{"compound": "NaLuCrO5", "space_group": "P21/c", "method": "ML-r2SCAN shifted to the HSE06 gap", "direct absorption onset at α = 10 μm⁻¹ [eV]": 3.80}